compound, space group, theory, effective LO phonon energy ħω_LO [meV]
Zn2GeO5, Imm2, ML-DFT-r2SCAN, 53.0
RbTlTe5, Cm, ML-r2SCAN+rVV10 and r2SCAN, 12.0
K2SnO2, Immm, ML-DFT-r2SCAN, 38.0
Ca2VO3(NbO4), Cm, ML-DFT-r2SCAN, 65.9
CaGa2SiCO7, C2/m, ML-DFT-r2SCAN, 58.8
Rb3Y2Br9, R-3c, ML-r2SCAN+rVV10 and r2SCAN, 14.6
Ca2Y(CO3)2F3, Pbcn, ML-DFT-r2SCAN, 54.2
Ba2CdP2, P3m1, ML-DFT-r2SCAN, 28.4
SrFeOSe, Pnma, ML-DFT-r2SCAN, 34.4
SmTaPt3O8, Cm, ML-DFT-r2SCAN, 46.0
CsTeO3F, P2_1/c, ML-DFT-r2SCAN, 29.5
Ca2GaSbO6, R3, ML-DFT-r2SCAN, 69.7